1. Gd2Rb7BBr16 (Cmm2): ML-r2SCAN+rVV10 electron effective mass along the c axis 45 m_0
2. SmOBr (P4/nmm): ML-r2SCAN electron effective mass along the c axis 1.42 m_0
3. CuScCeBa4Se2S6 (Pmn2_1): ML-r2SCAN+rVV10 electron effective mass along the c axis 25.8 m_0
4. VCuTl2Se4 (Fddd): ML-r2SCAN+rVV10 electron effective mass along the c axis 2.17 m_0
5. Pb2V2RbCsCl12 (I-4): ML-r2SCAN+U+rVV10 electron effective mass along the c axis 12.2 m_0
6. ZnAgNaCl4 (Imma): ML-r2SCAN electron effective mass along the c axis 0.41 m_0
7. GaAgCa2F8 (Cmmm): ML-r2SCAN electron effective mass along the c axis 0.61 m_0
8. FeAuInF6 (P4_2nm): ML-r2SCAN+U electron effective mass along the c axis 0.73 m_0
9. Hf4ScGaGe9O29 (Pm): ML-r2SCAN electron effective mass along the c axis 0.47 m_0
10. ZrLiF5 (I4_1/a): ML-r2SCAN electron effective mass along the c axis 14.1 m_0
11. Zn4Sr3P2S10 (Ima2): ML-r2SCAN+rVV10 electron effective mass along the c axis 0.84 m_0
12. C4H4Sb2SnO10V4 (P-1): ML-r2SCAN+rVV10 electron effective mass along the c axis 5.8 m_0
13. Eu7H12Cl2 (P-6): ML-r2SCAN electron effective mass along the c axis 1.59 m_0
14. LuTi2BiS8 (Cmmm): ML-r2SCAN electron effective mass along the c axis 0.78 m_0
15. Ca16H24SeN8 (P1): ML-r2SCAN electron effective mass along the c axis 1.31 m_0
16. Cu10Br6OS2 (P2_12_12_1): ML-r2SCAN+rVV10 electron effective mass along the c axis 0.41 m_0
17. KAg2CeBi2 (P-3m1): ML-r2SCAN+rVV10 electron effective mass along the c axis 3.5 m_0
18. La2O3 (P3_121): ML-r2SCAN electron effective mass along the c axis 1.05 m_0
19. Ta4Hf4Ba3O21 (C2/c): ML-r2SCAN electron effective mass along the c axis 1.35 m_0
20. TlV3O12W2 (P6_3): ML-r2SCAN electron effective mass along the c axis 9.4 m_0
21. ZnCa2O2Br2 (I4/mmm): ML-r2SCAN+rVV10 electron effective mass along the c axis 0.65 m_0
22. CdAgCsS2 (Cccm): ML-r2SCAN electron effective mass along the c axis 0.37 m_0
23. MgSr8Na2O10 (Pmc2_1): ML-r2SCAN electron effective mass along the c axis 0.45 m_0
24. CoCaCs2Br6 (P-3m1): ML-r2SCAN+U+rVV10 electron effective mass along the c axis 26.1 m_0